ML estimates for known or invented materials (not first-principles results).

ML-r2SCAN meta-GGA run on CaNd2O4 [Pnma] finished: average phonon frequency = 269 1/cm